Estimates from a network trained on simulations for materials that may not exist (not simulated directly):

We ran ML-hybrid DFT (HSE06) on a Li dopant on a Mg site (Li_Mg) in MgCu2SiTeSe3 (space group Cm, monoclinic) (remark: further charges may be stable) and found that its (0/−) CTL above the VBM is 0.07 eV.

When a Li dopant on a Zn site (Li_Zn) in ZnMgSe2 (space group R3m, rhombohedral) is calculated with ML-r²SCAN+rVV10 with HSE06 band edges (remark: further charges may be stable), the (0/−) CTL above the VBM is 0.52 eV.

When a Zr dopant on a Sc site (Zr_Sc) in Sc2CF2 (space group P-3m1, trigonal) is calculated with ML-hybrid DFT (HSE06) (remark: further charges may be stable), the (0/−) CTL above the VBM is 1.94 eV.

We ran ML-r²SCAN with HSE06 band edges on Mg on Er's site in ErMoO4Cl (space group C2/m) (remark: further charges may be stable; 4f levels left out) and found that its (0/−) CTL above the VBM is 1.14 eV.

We ran ML-hybrid DFT (HSE06) on a Cs vacancy defect (Vac_Cs) in HgCs2O2 (space group I4/mmm, tetragonal) (remark: further charges may be stable) and found that its (0/−) CTL above the VBM is 0.65 eV.

When a C dopant on a P site (C_P) in RuP3 (space group P-1, triclinic) is calculated with ML-r²SCAN with HSE06 band edges (remark: further charges may be stable), the (0/−) CTL above the VBM is 0.44 eV.

We ran ML-hybrid DFT (HSE06) on a Cu antisite on the Mg site (Cu_Mg) in Cu3TiMgBS6 (space group P4mm, tetragonal) (remark: further charges may be stable) and found that its (0/−) CTL above the VBM is 0.35 eV.

We ran ML-r²SCAN with HSE06 band edges on a N dopant on a S site (N_S) in BeAg2SiS4 (space group I-4, tetragonal) (remark: further charges may be stable) and found that its (0/−) CTL above the VBM is 0.54 eV.

When Li on Mg's site in BaMgAsF (space group P4/nmm) is calculated with ML-r²SCAN with HSE06 band edges (remark: further charges may be stable), the (0/−) CTL above the VBM is 0.17 eV.

When As on Se's site in Cu2In2Se3S (space group C2) is calculated with ML-r²SCAN with HSE06 band edges (remark: further charges may be stable), the (0/−) CTL above the VBM is 0.27 eV.

When an Al antisite on the Se site (Al_Se) in Al4CdSe7 (space group Pmn21, orthorhombic) is calculated with ML-r²SCAN with HSE06 band edges (remark: further charges may be stable), the (0/−) CTL above the VBM is 2.23 eV.

When a Ba vacancy defect (Vac_Ba) in Ba2Si (dibarium silicide) (space group Pnma, orthorhombic) is calculated with ML-hybrid DFT (HSE06) (remark: further charges may be stable), the (0/−) CTL above the VBM is 0.02 eV.

We ran ML-hybrid DFT (HSE06) on a Nb dopant on a Si site (Nb_Si) in Zn2Si2AsP3 (space group C2, monoclinic) (remark: further charges may be stable) and found that its (0/−) CTL above the VBM is 1.44 eV.

We ran ML-r²SCAN with HSE06 band edges on a Co dopant on a Li site (Co_Li) in NiLiSbO4 (space group Imma, orthorhombic) (remark: further charges may be stable) and found that its (0/−) CTL above the VBM is 3.83 eV.

When Co on In's site in MgIn2SnAs4 (space group I-42m) is calculated with ML-hybrid DFT (HSE06) (remark: further charges may be stable), the (0/−) CTL above the VBM is 0.09 eV.

We ran ML-r²SCAN+rVV10 with HSE06 band edges on a Se antisite on the Sn site (Se_Sn) in SnSe2 (stannic selenide) (space group P63/mmc, hexagonal) (remark: further charges may be stable) and found that its (0/−) CTL above the VBM is 1.32 eV.

We ran ML-r²SCAN+rVV10 with HSE06 band edges on a Cu dopant on a Ge site (Cu_Ge) in Ag2Ga2SrGeS7 (space group I222, orthorhombic) (remark: further charges may be stable) and found that its (0/−) CTL above the VBM is 0.50 eV.

We ran ML-DD-RSH-CAM on a Ta vacancy defect (Vac_Ta) in TaTlRb2Se4 (space group I-42m, tetragonal) (remark: further charges may be stable) and found that its (0/−) CTL above the VBM is 1.69 eV.

We ran ML-r²SCAN with HSE06 band edges on a Cl dopant on an O site (Cl_O) in Na7KGe4O12 (space group Pmc21, orthorhombic) (remark: further charges may be stable) and found that its (0/−) CTL above the VBM is 3.74 eV.

We ran ML-hybrid DFT (HSE06) on interstitial H in Ag2Ti4O9 (space group C2/m) (remark: further charges may be stable) and found that its (0/−) CTL above the VBM is 3.00 eV.

We ran ML-hybrid DFT (HSE06) on a Cl dopant on a S site (Cl_S) in InBe2AgS4 (space group I-42m, tetragonal) (remark: further charges may be stable) and found that its (0/−) CTL above the VBM is 2.39 eV.

When a Cu antisite on the Mg site (Cu_Mg) in CuMgAt (space group Pnma, orthorhombic) is calculated with ML-hybrid DFT (HSE06) (remark: further charges may be stable), the (0/−) CTL above the VBM is 0.29 eV.

When a Nb dopant on a Zr site (Nb_Zr) in Sr6CaZrB6O18 (space group R-3, rhombohedral) is calculated with ML-hybrid DFT (HSE06) (remark: further charges may be stable), the (0/−) CTL above the VBM is 4.22 eV.

We ran ML-r²SCAN with HSE06 band edges on a Mg dopant on an Al site (Mg_Al) in Al2CaSe4 (space group Fddd, orthorhombic) (remark: further charges may be stable) and found that its (0/−) CTL above the VBM is 0.65 eV.